Q: What does ML-r2SCAN give for orthorhombic LiGaP4O12 (space group Pbcn, no. 60)?
A: The static ε_r is 5.5.

Q: What does ML-r2SCAN give for triclinic ordered K0.5Li0.5TiNF5 (space group P-1, no. 2)?
A: The static ε_r is 6.1.

Task: estimate the ML-r2SCAN result for Ba2Al6Zn6Se5S12 (space group P21/m).
Answer: static ε_r 11

Task: estimate the ML-r2SCAN+U, with PBEsol+U's ε∞ result for triclinic ZrMn3V4O18 (space group P1, no. 1).
Answer: static ε_r 17

Q: What does ML-r2SCAN+U and HSE06 give for GaMoO3 (space group P63/mmc)?
A: The static ε_r is 13.

Task: estimate the ML-r2SCAN and r2SCAN+rVV10 result for monoclinic Si2Se3 (space group C2/m, no. 12).
Answer: static ε_r 6.5

Task: estimate the ML-PBEsol+U result for rhombohedral Ni2LaSbO6 (space group R3, no. 146).
Answer: static ε_r 16

Task: estimate the ML-r2SCAN+U and HSE06 result for triclinic MnCu22Pd4O22 (space group P1, no. 1).
Answer: static ε_r 10

Task: estimate the ML-r2SCAN+rVV10 result for rhombohedral Li2BaBe2Ge2Te4Se2 (space group R-3m, no. 166).
Answer: static ε_r 45

Q: What does ML-r2SCAN+U, with HSE06's ε∞ give for orthorhombic NiP2O6 (nickel(II) metaphosphate) (space group Pbcn, no. 60)?
A: The static ε_r is 6.0.

Q: What does ML-r2SCAN give for orthorhombic CsBeB3O6 (space group Pna2_1, no. 33)?
A: The static ε_r is 5.2.

Q: What does ML-r2SCAN+U and HSE06 give for rhombohedral V3GaBi2O9 (space group R-3, no. 148)?
A: The static ε_r is 29.

Q: What does ML-r2SCAN+U, with HSE06's ε∞ give for triclinic MgNiCo5O12 (space group P1, no. 1)?
A: The static ε_r is 11.

Q: What does ML-r2SCANh give for Ba2Ca2GeAs4 (space group P-43n)?
A: The static ε_r is 17.

Q: What does ML-r2SCAN give for SiH12Ru2C7O11 (space group P-6)?
A: The static ε_r is 4.6.

Task: estimate the ML-r2SCAN result for half-Heusler HoNiSb.
Answer: static ε_r 20

Task: estimate the ML-PBEsol+U result for tetragonal Ra2LaCu3O6 (space group P4/mmm, no. 123).
Answer: static ε_r 19

Task: estimate the ML-r2SCAN result for orthorhombic NaAgZnCl4 (space group Imma, no. 74).
Answer: static ε_r 6.5

Task: estimate the ML-r2SCAN+U, with HSE06's ε∞ result for Li2FeIn(P2O7)2 (space group P1).
Answer: static ε_r 7

Task: estimate the ML-r2SCAN result for rhombohedral NaSr3NbO6 (space group R-3c, no. 167).
Answer: static ε_r 17

Task: estimate the ML-r2SCAN result for rhombohedral Ba13Y2Ti16O48 (space group R3m, no. 160).
Answer: static ε_r 64

Task: estimate the ML-r2SCAN result for Rb3Ag(PO4)2 (space group P-1).
Answer: static ε_r 7

Task: estimate the ML-r2SCAN+U and HSE06 result for CrAs2S7 (space group P21).
Answer: static ε_r 8

Q: What does ML-r2SCAN+U and HSE06 give for CaZnHgF6 (space group P-31c)?
A: The static ε_r is 8.